{"formula": "largely disordered HfLu/a-ZrO2", "xc": "ML-r²SCAN", "remark": "a learned potential made the glass", "unrelaxed work of separation [J/m²]": 5.24}